Estimates for ideal, clean interfaces

Calculations on a tin monosulfide (100)/Ag2BaS2(10-11) stack with ML-predicted r2SCAN+rVV10 yield a work of interfacial separation of 0.46 J/m^2.

With ML-predicted r2SCAN+rVV10, we obtain for a CaAg(111)/tin selenide (111) [Cmcm] stack (remark: this method failed a lab check: work of separation) a work of interfacial separation of 1.39 J/m^2.

With ML-predicted r2SCAN+rVV10, we obtain for a vanadium nitride (100)/potassium chloride (100) stack (remark: this method failed a lab check: work of separation) a work of interfacial separation of 0.34 J/m^2.

Calculations on Ag(111) on Ca-ended CaZrO3(010) (orthorhombic perovskite structure) with ML-predicted r2SCAN+rVV10 (remark: this method failed a lab check: a work of adhesion's change between two substrates) yield a work of separation (WoS) of 0.82 J/m^2.

With ML-predicted r2SCAN+rVV10, we obtain for a platinum manganese (001)/tantalum nitride (11-20) [P-62m] stack a work of interfacial separation of 3.45 J/m^2.

Calculations on a vanadium(111)/nickel disilicide (111) stack with ML-predicted r2SCAN+rVV10 yield a work of interfacial separation of 4.35 J/m^2.

With ML-predicted r2SCAN+rVV10, we obtain for Pm-3m VIr3(111) on F-43m GaP(110) (remark: this method failed a lab check: work of separation) a work of interfacial separation of 2.89 J/m^2.

With ML-predicted r2SCAN+rVV10, we obtain for Im-3m Ir3Ge7(100) on Pm-3m TbHg(100) a work of interfacial separation of 3.3 J/m^2.

With ML-predicted r2SCAN+rVV10, we obtain for F-43m ZnTe(110) on R-3m KYS2(10-14) a work of interfacial separation of 0.42 J/m^2.

With ML-predicted r2SCAN+rVV10, we obtain for P-6m2 LiPd(0001) on Fm-3m CaF2(111) (remark: this method failed a lab check: work of separation) a work of interfacial separation of 0.65 J/m^2.

Calculations on Pm-3m LaPb3(110) on P6/mmm TaB2(10-11) with ML-predicted r2SCAN+rVV10 yield a work of interfacial separation of 1.68 J/m^2.

Calculations on a NdZn(110)/YNi2(111) stack with ML-predicted r2SCAN+rVV10 yield a work of interfacial separation of 2.48 J/m^2.

With ML-predicted r2SCAN+rVV10, we obtain for Im-3m W(110) on Fm-3m CoO(100) (remark: this method failed a lab check: work of separation) a work of interfacial separation of 1.44 J/m^2.

Calculations on a V3Ge(100)/hafnium ditelluride (0001) stack with ML-predicted r2SCAN+rVV10 yield a work of interfacial separation of 1.45 J/m^2.

With ML-predicted r2SCAN+rVV10, we obtain for an indium(101)/ScAl3N4(010) [wurtzite (11-20)] stack (remark: this method failed a lab check: work of separation) a work of interfacial separation of 0.94 J/m^2.

Calculations on a rubidium oxide (110)/lanthanum yttrium oxide (100) stack with ML-predicted r2SCAN+rVV10 yield a work of interfacial separation of 1.03 J/m^2.

With ML-predicted r2SCAN+rVV10, we obtain for a Ti5Al2C3(0001)/beryllium oxide (10-10) stack (remark: this method failed a lab check: work of separation) a work of interfacial separation of 1.81 J/m^2.

With ML-predicted r2SCAN+rVV10, we obtain for an ErMg(111)/erbium(0001) stack a work of interfacial separation of 2.34 J/m^2.

With ML-predicted r2SCAN+rVV10, we obtain for a technetium(10-10)/Ir3Si4(100) stack a work of interfacial separation of 4.22 J/m^2.

With ML-predicted r2SCAN+rVV10, we obtain for a platinum diselenide (0001)/TaRu(101) stack a work of interfacial separation of 2.05 J/m^2.

With ML-predicted r2SCAN+rVV10, we obtain for a LiGa(110)/ScNi2(111) stack a work of interfacial separation of 2.8 J/m^2.

With ML-predicted r2SCAN+rVV10, we obtain for Fm-3m Al(100) on Fm-3m Cs2PbCl6(100) (remark: this method failed a lab check: work of separation) a work of interfacial separation of 0.29 J/m^2.

With ML-predicted r2SCAN+rVV10, we obtain for an AgLaOS(001)/Al5C3N(0001) stack a work of interfacial separation of 1.33 J/m^2.

Calculations on a Pd7Se4(010)/TiGa3(101) stack with ML-predicted r2SCAN+rVV10 yield a work of interfacial separation of 2.99 J/m^2.

With ML-predicted r2SCAN+rVV10, we obtain for an yttrium orthoaluminate (001)/KLaO2(10-14) stack a work of interfacial separation of 0.94 J/m^2.

With ML-predicted r2SCAN+rVV10, we obtain for a Zr5Si3(10-10)/titanium disilicide (010) [Cmcm] stack a work of interfacial separation of 3.95 J/m^2.

With ML-predicted r2SCAN+rVV10, we obtain for a copper germanium telluride (101)/PtCoO2(0001) stack a work of interfacial separation of 3.27 J/m^2.

Calculations on a diiron boride (211)/cubic carbon(100) stack with ML-predicted r2SCAN+rVV10 (remark: this method failed a lab check: work of separation) yield a work of interfacial separation of 4.76 J/m^2.

With ML-predicted r2SCAN+rVV10, we obtain for Pnma Ca2Sn(100) on Fm-3m CaO(100) a work of interfacial separation of 0.77 J/m^2.

Calculations on a calcium(001) coating on polar orthorhombic hafnia-structured hafnium oxide (100) with ML-predicted r2SCAN+rVV10 (remark: this method failed a lab check: a work of adhesion's change between two substrates) yield a work of separation (WoS) of 1.53 J/m^2.

Calculations on a PtSn(10-10)/CaMg2As2(10-11) stack with ML-predicted r2SCAN+rVV10 (remark: this method failed a lab check: work of separation) yield a work of interfacial separation of 0.96 J/m^2.

Calculations on P63mc CdBr2(0001) on Pnnm FeAs2(001) with ML-predicted r2SCAN+rVV10 yield a work of interfacial separation of 0.36 J/m^2.